ML-r²SCAN gives intermetallic FeNbAu$_4$ (space group Cmmm, orthorhombic) a reflectance (dip in reflectance) of 50.2 %. ML-r²SCAN predicts that intermetallic Mg$_5$Zn$_4$In (space group P4/mmm, tetragonal) (remark: probably metallic, and in good metals electrons carry most of the heat) has a minimum lattice thermal conductivity of 0.650 W/(m K).